Approximate values from a learned model for known or invented materials (not calculations):

Calculations on N migration by the vacancy mechanism in NbN in Fm-3m (path: the easiest) with ML-r2SCAN on a learned potential's paths yield a barrier height for migration of 2.29 eV.